# Properties predicted by machine learning for materials that may not exist

## K0.5Na0.5NbO3/LaLuO3 on SrTiO3(001)
an ML model of a dielectric-dependent hybrid + SOC results
remark: this method failed a lab check
Ec(second layer) - Ec(first layer): 3.93 eV

## Rb2PtP2 in P-3m1, (0001) surface, from the bulk band edges
ML-DFT-r2SCAN results
ionization potential (IP): 1.72 eV

## NaTiF5 in P42/nmc
ML-r2SCAN+U results
heat of formation: -3.50 eV/atom

## SnAl4P4Se in Ibam
ML-r2SCANh results
predicted band gap: 1.38 eV

## PbNi7Al16O32 in Cm
ML-r2SCAN+U results
average electron effective mass: 11.4 m_e

## CsTaS2 in P63/mmc, (0001) surface
ML-DFT-r2SCAN results
ionization potential (IP): 1.97 eV

## Ta2Co2AsO10 in P1
ML-r2SCAN+U results
hole mass: 6.7 m_e

## a-ZrO2 with a crystalline Ti3Ir metal gate
ML-DFT-r2SCAN results
remark: a learned potential made the glass; this method failed a lab check
gate electrode EWF: 3.65 eV

## Mn4Bi3 in P-3m1, (0001)-oriented surface
ML-r2SCAN+rVV10 results
E_surf: 0.40 J/m²

## ordered Mg0.5Zn0.5Te in P-4m2, vacant Te site (Va_Te)
ML-DD-RSH-CAM results
remark: further charges may be stable
trap level Et − Ev (0/−): 2.51 eV

## YB2Cu in I-4m2
ML-DFT-r2SCAN results
heat of formation: -0.43 eV/atom

## La2SnO5 in Pnma, (001)-oriented surface, from the bulk band edges
ML-DFT-HSE06 results
ionization potential (IP): 6.37 eV

## non-crystalline Si0.263C0.737:H (5 at.% H, 2.788 g/cc)
ML-DFT-r2SCAN results
remark: a learned potential made the glass
ε(0): 15.0

## Zr5Ta3N11 in Cm, (001)-oriented surface
ML-DFT-r2SCAN results
E_surf: 1.33 J/m²

## Fe3Ge2Mo2Ir4Pd4 in P4/mmm
ML-DFT-r2SCAN results
heat of formation: -0.19 eV/atom

## Gd3InS6 in Ia-3, (111) surface
ML-DFT-r2SCAN results
ionization potential (IP): 5.91 eV